Surrogate-model predictions

A complex of an In atom occupying a Hf site and a Re_Hf substitution in monoclinic HfO2 was studied in surrogate HSE06 (remark: shallow levels aren't counted), where its E(+1/0) − E_VBM equals 2.82 eV.

The V_Ti defect next to substitutional C on the O site in anatase TiO2 [I41/amd] was studied in ML-HSE06 (remark: shallow levels aren't counted), where its ε(+4/+2) − E_V equals 1.54 eV.